Machine-learning estimates.

Na3MnRe2Te3H3 (P-1); ML-r2SCAN+rVV10; bulk modulus: 33.7 GPa
LaPrSi$_{2}$O$_{7}$ (P1); ML-DFT (r2SCAN); bulk modulus: 110 GPa
PtCu$_{8}$ intermetallic (P-3m1); ML-DFT (r2SCAN); bulk modulus: 176 GPa
Na$_{4}$CdV$_{5}$O$_{15}$Br (P4); ML-DFT (r2SCAN); bulk modulus: 46.1 GPa
VFe3Ga2 (P4/mmm); ML-DFT (r2SCAN); bulk modulus: 131 GPa
Pd$_{3}$Sb$_{2}$S$_{8}$ (P-3m1); ML-r2SCAN+rVV10; bulk modulus: 23.1 GPa
Sc$_{2}$Au$_{2}$Sn intermetallic (P4/mbm); ML-r2SCAN+rVV10; bulk modulus: 110 GPa
Sc$_{6}$Os$_{6}$Ga$_{16}$Ag intermetallic (Fm-3m); ML-DFT (r2SCAN); bulk modulus: 137 GPa
Sc2Cd2HgTe6 (Pnma); ML-r2SCAN+rVV10; bulk modulus: 36.5 GPa
V$_{9}$Ni$_{3}$Pt$_{4}$ intermetallic (I4/mmm); ML-DFT (r2SCAN); bulk modulus: 206 GPa
calcium gallium arsenide (CaGa$_{2}$As$_{2}$) (R-3m); ML-r2SCAN+rVV10; bulk modulus: 64 GPa
hafnium aluminum phosphide (Hf$_{4}$AlP) (I422); ML-DFT (r2SCAN); bulk modulus: 139 GPa
potassium barium cerium selenide (K$_{2}$BaCeSe$_{4}$) (P2/m); ML-r2SCAN+rVV10; bulk modulus: 33.2 GPa
Ba$_{15}$PbCu$_{8}$W$_{8}$O$_{48}$ (Pm); ML-r2SCAN+U; bulk modulus: 116 GPa
Sc15Ni6Hg2Po2 (Pbam); ML-r2SCAN+rVV10; bulk modulus: 81 GPa
CaWO4 (P213); ML-DFT (r2SCAN); bulk modulus: 47.1 GPa